| Formula | Symmetry | Theory | Result |
|---|---|---|---|
| Co2Si | Amm2 | ML-r²SCAN | elastic stiffness constant C66 121.4 GPa |
| Ba3Y3Ag4 | Amm2 | ML-r²SCAN | spectral extent of optical hyperbolicity 0.000 eV |
| V3C2As | P63/mmc | ML-r²SCAN | spin polarization P at the Fermi energy 3 % |
| R-3m PdCoO2(01-12) on Pa-3 PtP2(110) | - | ML-r²SCAN+rVV10 | minimum distance across the interface d_min 1.76 Å |
| ZrCuTe2Bi2 | P-3m1 | ML-r²SCAN | predicted SOC-corrected band gap 0.00 eV |
| cubic gold(111) covered by cubic lanthanum hexaboride (111), lattice match 2 | - | ML-r²SCAN+rVV10 | contact potential -1.34 eV |
| La6AuAl | I4/mmm | ML-r²SCAN | spectral extent of optical hyperbolicity 0.000 eV |
| Ca9Te3N2 | P-3m1 | ML-r²SCAN+rVV10 | reflectivity at 633 nm 15.0 % |